Calculated results with some random noise added

monoclinic HfO2, C on the O sublattice in the first coordination shell of a single W atom replacing Hf | approximate HSE06 (remark: C_O–W_Hf can rearrange into a lower defect) | ε(+2/0) − E_V: 2.62 eV
HfZrO4 (space group Pc), Y in place of one Hf atom beside Ti substituting for Hf, an ordered alloy | approximate HSE06 | binding energy (positive if they attract) (Ti_Hf(0) + Y_Hf(0) → Ti_Hf–Y_Hf(0)): 0.18 eV
diamond cubic Si, C on Si's site next to a vacancy of Si | approximate HSE06 | binding energy (positive if they attract) (between neutral defects): 0.76 eV
α-Al2O3, Ga at a site normally held by Al paired with Zn substituting for Al at nearest-neighbour distance | approximate HSE06 (remark: some electrons of Ga_Al–Zn_Al(-3) may be the host's own) | -1/-3 charge-state transition energy above the VBM: 7.6 eV
wurtzite GaN (space group P63mc), substitutional Zn on the Ga sublattice beside F on the N site | approximate HSE06 | binding energy (positive if they attract) (F_N(0) + Zn_Ga(-1) → F_N–Zn_Ga(-1)): 0.78 eV